Task: estimate the ML-r2SCAN+rVV10 result for a-TeBiLaOx (Te:Bi:La = 53:37:10) (remark: a learned potential made the glass).
Answer: dens. 6.70 g/cc

Q: What does ML-r2SCAN+rVV10 give for a-P-Li-O-N (cation ratio P:Li = 92:8, N/(N+O) = 0.25) (remark: a learned potential made the glass)?
A: The dens. is 2.63 g/cc.

Task: estimate the ML-r2SCAN+rVV10 result for a-SnSiWGaOx (Sn:Si:W:Ga = 72:12:10:6) (remark: a learned potential made the glass).
Answer: dens. 6.00 g/cc

Q: What does ML-r2SCAN+rVV10 give for amorphous Hf44Al32Si24 oxide (remark: a learned potential made the glass)?
A: The dens. is 5.95 g/cc.

Q: What does ML-r2SCAN+rVV10 give for a-BaSiAlBOx (Ba:Si:Al:B = 35:24:20:21) (remark: a learned potential made the glass)?
A: The dens. is 3.78 g/cc.

Q: What does ML-r2SCAN+rVV10 give for a-Sn–Ge–Te–S (11 at.% Sn, 15 at.% Ge, 67 at.% Te and 7 at.% S) (remark: a learned potential made the glass)?
A: The dens. is 5.49 g/cc.

Task: estimate the ML-r2SCAN result for amorphous Mg56Fe25Ge19 (remark: a learned potential made the glass).
Answer: dens. 3.66 g/cc

Q: What does ML-r2SCAN+rVV10 give for amorphous Ge48Sb18Se29S5 (remark: a learned potential made the glass)?
A: The dens. is 5.06 g/cc.

Q: What does ML-r2SCAN+rVV10 give for amorphous In70La30 oxide (remark: a learned potential made the glass)?
A: The dens. is 6.62 g/cc.

Q: What does ML-r2SCAN+rVV10 give for amorphous Ta39Mn34Zr27 oxide (remark: a learned potential made the glass)?
A: The dens. is 5.97 g/cc.

Q: What does ML-r2SCAN+rVV10 give for amorphous La71Ti29 oxide (remark: a learned potential made the glass)?
A: The dens. is 5.73 g/cc.

Q: What does ML-r2SCAN+rVV10 give for a-WSiGeOx (W:Si:Ge = 44:40:16) (remark: a learned potential made the glass)?
A: The dens. is 4.07 g/cc.

Task: estimate the ML-r2SCAN+rVV10 result for a-Ge–Se (19 at.% Ge and 81 at.% Se) (remark: a learned potential made the glass).
Answer: dens. 4.17 g/cc

Q: What does ML-r2SCAN+rVV10 give for amorphous La94Ga6 oxide (remark: a learned potential made the glass)?
A: The dens. is 6.15 g/cc.

Task: estimate the ML-r2SCAN+rVV10 result for a-Fe–Ge–Te (22 at.% Fe, 42 at.% Ge and 36 at.% Te) (remark: a learned potential made the glass).
Answer: dens. 5.75 g/cc

Task: estimate the ML-r2SCAN+rVV10 result for amorphous Te83Ta17 oxide (remark: a learned potential made the glass).
Answer: dens. 5.94 g/cc

Task: estimate the ML-r2SCAN+rVV10 result for a-PHfAlOx (P:Hf:Al = 49:37:14) (remark: a learned potential made the glass).
Answer: dens. 4.66 g/cc

Task: estimate the ML-r2SCAN+rVV10 result for a-Ge–Si–Se (21 at.% Ge, 16 at.% Si and 63 at.% Se) (remark: a learned potential made the glass).
Answer: dens. 3.85 g/cc

Task: estimate the ML-r2SCAN+rVV10 result for amorphous Ge17As66Te17 (remark: a learned potential made the glass).
Answer: dens. 5.01 g/cc

Task: estimate the ML-r2SCAN+rVV10 result for a-InGaSnSiOx (In:Ga:Sn:Si = 45:29:23:3) (remark: a learned potential made the glass).
Answer: dens. 6.28 g/cc

Q: What does ML-r2SCAN+rVV10 give for a-InSnGaZnOx (In:Sn:Ga:Zn = 59:19:18:4) (remark: a learned potential made the glass)?
A: The dens. is 6.55 g/cc.

Q: What does ML-r2SCAN+rVV10 give for a-ZnSnGaOx (Zn:Sn:Ga = 66:20:14) (remark: a learned potential made the glass)?
A: The dens. is 5.84 g/cc.

Task: estimate the ML-r2SCAN+rVV10 result for a-Si-La-Al-O-N (cation ratio Si:La:Al = 81:10:9, N/(N+O) = 0.6) (remark: a learned potential made the glass).
Answer: dens. 3.35 g/cc

Task: estimate the ML-r2SCAN+rVV10 result for amorphous P68Ag32 oxynitride with 48% N (remark: a learned potential made the glass).
Answer: dens. 4.14 g/cc